Estimates, from a fitted model

Columns: ML-estimated volume per atom [Å³]; ML-estimated bulk modulus [GPa]; ML-estimated thermal conductivity [W/mK]; ML-estimated highest phonon frequency [cm⁻¹]
Sr<sub>3</sub>BH<sub>3</sub>O<sub>3</sub>F<sub>3</sub> | 12.54, 54, 1.38, 2600
Dy<sub>2</sub>Ti<sub>2</sub>Te<sub>2</sub>O<sub>5</sub> | 17.21, 66, 2.14, 650
CaLa2Se2F4 | 18.66, 81, 2.38, 380
KBiF4 | 16.07, 42.3, 1.03, 400
BaTiGaO<sub>4</sub>F | 13.21, 100, 2.11, 880
BaNi2Ga | 21.1, 55, 17.0, 250
GdCd<sub>2</sub> | 24.4, 55, 15.5, 140
Be<sub>2</sub>(HoO<sub>3</sub>)(OH)·H<sub>2</sub>O | 8.38, 101, 2.72, 2900
Y0.6Lu0.4PO4 | 11.90, 152, 7.3, 1100
CsTi2BiO6 | 14.06, 75, 1.39, 830
CuH<sub>5</sub>N<sub>6</sub>S | 10.12, 18.8, 2.02, 3300
Na3La9Co8O27 | 11.87, 141, 2.82, 700
AgSbSe2I6 | 36.5, 14.6, 0.348, 210
CsVBP2HO9 | 13.03, 44.1, 2.24, 2000
KMgCO3F | 12.47, 65, 2.38, 1500
Gd<sub>2</sub>TaGa<sub>15</sub>NiAu<sub>6</sub> | 17.35, 110, 13.0, 260
Lu<sub>0.97</sub>Y<sub>0.03</sub>B<sub>12</sub> | 8.02, 225, 78, 1100
MnBi1.3Sb0.7Te4 (space group R-3m) | 31.0, 32.0, 1.18, 160
potassium hexachloroplumbate (space group Fm-3m) | 28.6, 13.3, 0.80, 290
Sr<sub>8</sub>Ca<sub>2</sub>SiS<sub>12</sub> | 25.3, 54, 1.58, 410
Rb<sub>2</sub>Pb(HO)<sub>6</sub> | 11.82, 32.7, 1.31, 2600
Cd<sub>5</sub>B<sub>3</sub>ClTe<sub>9</sub> | 28.5, 31.9, 0.83, 720
Al<sub>8</sub>CaPd<sub>4</sub> | 16.41, 117, 32.3, 380
BiTaTi (space group Im-3m) | 20.3, 107, 7.6, 250